{"compound": "AgMg/ZrO2, with 2 O/nm² at the interface", "method": "ML-DFT (r2SCAN)", "remark": "a learned potential made the glass; this method failed a lab check", "effective work function [eV]": 3.7}
{"compound": "LuNbO4(010)/BaSnO3(110) heterostructure", "method": "ML-r2SCAN+rVV10 with HSE06 band edges", "valence offset (film less substrate) [eV]": -0.2}
{"compound": "Sr2Zn4GaSi3", "space_group": "P-4m2", "system": "neutral Sr vacancy, Sr-rich", "method": "ML-DFT (r2SCAN)", "defect formation energy [eV]": 3.3}
{"compound": "Pu3MnMg2O8", "space_group": "C2/m, #12", "method": "ML-hybrid DFT (HSE06)", "electronic permittivity": 4.6}
{"compound": "TiPO", "space_group": "I4/mmm, #139", "system": "(102)-oriented surface", "method": "ML-DFT (r2SCAN)", "surface energy [J/m²]": 0.6}
{"compound": "Zn2GaPS2", "space_group": "Cmc21", "system": "Zn on P's site, in the growth that favours it most", "method": "ML-r2SCAN+rVV10 with HSE06 band edges", "remark": "further charges may be stable", "formation energy with Fermi level in mid gap [eV]": 2.4}
{"compound": "InNi2Ca", "space_group": "P63/mmc, #194", "system": "Va(Ca)^{×} defect, Ca-rich", "method": "ML-DFT (r2SCAN)", "defect formation energy [eV]": 2.7}
{"compound": "Ca4B6O12S", "space_group": "P3m1", "method": "ML-DFT (r2SCAN)", "static permittivity": 10}
{"compound": "BaAu2P4(001)/BeO(11-20) heterostructure", "method": "ML-r2SCAN+rVV10 with HSE06 band edges", "valence offset (film less substrate) [eV]": 4.2}
{"compound": "Ag2K4SbAs", "space_group": "P-1, #2", "method": "ML-r2SCAN+rVV10", "hole mass [m_e]": 3.1}
{"compound": "amorphous In0.5Ta0.5O1.45N0.36 on 4H-SiC", "method": "ML-r2SCAN with hybrid band edges", "remark": "a learned potential made the glass; this method failed a lab check", "electron barrier [eV]": -0.9}
{"compound": "TiC", "space_group": "Fm-3m", "method": "ML-DFT (r2SCAN)", "bulk modulus [GPa]": 265}
{"compound": "TbAs(100)/AlInAs2(112) [zincblende (110)]", "method": "ML-r2SCAN+rVV10", "remark": "this method failed a lab check", "work of separation [J/m²]": 0.7}
{"compound": "AlGa2Fe", "space_group": "P-421m, #113", "method": "ML-DFT (r2SCAN)", "energy of formation [eV per atom]": -0.1}
{"compound": "HfP2Se7", "space_group": "P1, #1", "method": "ML-GW (G₀W₀@r2SCAN)", "predicted band gap [eV]": 2.3}
{"compound": "GaMgAt5", "space_group": "P21/m, #11", "system": "(010)-oriented surface, from the bulk band edges", "method": "ML-DFT (r2SCAN)", "ionization potential [eV]": 5.9}